- BaLu2S4 (space group Pnma): ML-r2SCAN and r2SCAN+rVV10 static permittivity 13.7
- Sc₂O₃(110) (bixbyite type)/Au(001) interface: ML-r2SCAN+rVV10 (remark: this method failed a lab check) work of separation 0.93 J/m²
- wurtz-kesterite SnZnLi₂Se₄: ML-r2SCAN hole mass 1.00 m_e
- Hf₁₄Sc₁₄Si₁₄Sn₇RhSe₉ (space group I4/mmm, no. 139): ML-r2SCAN shear modulus 65 GPa
- NbZr₇As₇Se₉ (space group P3, no. 143): ML-HSE06 predicted band gap 0.00 eV
- CdP2 (space group Pna21), Ge on P's site: ML-DD-RSH-CAM (remark: further charges may be stable) transition level above valence band (0/-1) 0.77 eV
- PbCaO₂ (space group Cmc2₁, no. 36): ML-HSE06 electronic permittivity 4.69
- a-Fe₀.₈₅B₀.₁₂C₀.₀₃: ML-r2SCAN (remark: a learned potential made the glass; the modulus is about 15% above a fully relaxed glass's) Young's modulus 162 GPa
- C15 LuIr₂(100)/monoclinic Y₂MoO₆(110) interface: ML-r2SCAN+rVV10 with HSE06 band edges (remark: this method failed a lab check) electron barrier 0.42 eV
- PdNaF₄ (space group C2/m, no. 12), at 300 K: ML-r2SCAN isotopically pure lattice thermal conductivity 3.04 W/(m K)
- LaAg3Ti4O12 (space group Im-3), (211) surface: ML-r2SCAN adsorption energy of S by r2SCAN 0.07 eV
- orthorhombic AlPdY: ML-r2SCAN plasma frequency 3.48 eV